Estimated by a model fitted to DFT

| Formula | Theory | Remark | Work of separation [J/m²] |
|---|---|---|---|
| I4/mmm SrGa4(112) on Fm-3m LiF(100) | ML-predicted r2SCAN+rVV10 | this method failed a lab check: work of separation | 0.43 |
| film of tetragonal Co2B (211) on cubic YZn (100) | ML-predicted r2SCAN+rVV10 | - | 4 |
| film of monoclinic Ba2Bi2O5 (100) on rhombohedral BaTiF6 (11-20) | ML-predicted r2SCAN+rVV10 | - | 0.29 |
| film of cubic LaS (100) on tetragonal CdGeAs2 (100) | ML-predicted r2SCAN+rVV10 | this method failed a lab check: work of separation | 1.41 |
| R-3m PtTe(0001) on Cmcm SrSn(010) | ML-predicted r2SCAN+rVV10 | - | 1.03 |
| I4/mmm ZrAl3(001) on P42/m PdS(001) | ML-predicted r2SCAN+rVV10 | this method failed a lab check: work of separation | 2.73 |
| film of bcc Cr (100) on monoclinic BaBiO3 (111) | ML-predicted r2SCAN+rVV10 | this method failed a lab check: work of separation | 2.95 |
| Pm-3m CoGa(110) on Pm-3m TbHg(110) | ML-predicted r2SCAN+rVV10 | - | 2.52 |
| Fd-3m SrPd2(100) on P63/mmc ScAl3C3(0001) | ML-predicted r2SCAN+rVV10 | this method failed a lab check: work of separation | 2.68 |
| film of hexagonal TiB2 (0001) on rutile CoF2 (100) | ML-predicted r2SCAN+rVV10 | this method failed a lab check: work of separation | 3.46 |
| I-42d MgGeP2(001) on F-43m CdS(110) | ML-predicted r2SCAN+rVV10 | - | 1.08 |
| film of trigonal Se (10-10) on hexagonal CuScO2 (11-20) | ML-predicted r2SCAN+rVV10 | - | 0.56 |
| film of rhombohedral RbDyO2 (10-11) on cubic CaO (100) | ML-predicted r2SCAN+rVV10 | - | 0.47 |
| film of CrB-type NiB (111) on rhombohedral Sb2Te2Se (0001) | ML-predicted r2SCAN+rVV10 | this method failed a lab check: work of separation | 0.55 |
| film of cubic ScPt3 (110) on hexagonal NbN (10-10) | ML-predicted r2SCAN+rVV10 | - | 2.82 |
| film of cubic NbO (100) on trigonal BaZnO2 (01-12) | ML-predicted r2SCAN+rVV10 | this method failed a lab check: work of separation | 2.2 |
| film of bcc Nb (110) on L12 Ni3Si (100) | ML-predicted r2SCAN+rVV10 | - | 5.18 |
| R-3m Bi3Se4(0001) on Pm-3m HoTl(110) | ML-predicted r2SCAN+rVV10 | - | 1.82 |
| R-3c NaNO3(0001) on P4bm Ba2TiSi2O8(100) | ML-predicted r2SCAN+rVV10 | - | 0.79 |
| P6/mmm FeSn(20-21) on C2/m CuAl(11-2) | ML-predicted r2SCAN+rVV10 | - | 2.27 |
| I4/mcm Hf2Si(001) on I-42d MgGeP2(110) | ML-predicted r2SCAN+rVV10 | this method failed a lab check: work of separation | 3.31 |
| film of orthorhombic perovskite NaMgF3 (010) on cubic FeS2 (100) | ML-predicted r2SCAN+rVV10 | - | 0.62 |
| film of α-V3S (110) on rock-salt NdTe (100) | ML-predicted r2SCAN+rVV10 | - | 1.69 |
| film of rock-salt NdTe (100) on hexagonal Tm (0001) | ML-predicted r2SCAN+rVV10 | - | 1.59 |
| film of trigonal NiTe2 (0001) on trigonal Ti3O (0001) | ML-predicted r2SCAN+rVV10 | - | 2.75 |
| I41/amd Sn(100) on I-42d CuAlSe2(101) | ML-predicted r2SCAN+rVV10 | this method failed a lab check: work of separation | 0.6 |
| I4/mcm W5Si3(101) on Pm-3m CsBr(110) | ML-predicted r2SCAN+rVV10 | this method failed a lab check: work of separation | 0.6 |
| film of C40 TaGe2 (10-11) on cubic LuPd (110) | ML-predicted r2SCAN+rVV10 | - | 2.84 |
| Cmcm TlI(001) on Fm-3m Li2Te(110) | ML-predicted r2SCAN+rVV10 | - | 0.56 |
| film of orthorhombic CrB (111) on trigonal Sc2C (01-11) | ML-predicted r2SCAN+rVV10 | - | 3.53 |
| Fm-3m LaSe(100) on R-3m SrSn2As2(0001) | ML-predicted r2SCAN+rVV10 | - | 0.72 |
| film of cubic Pd3Sn (100) on monoclinic CuAl (10-1) | ML-predicted r2SCAN+rVV10 | - | 4 |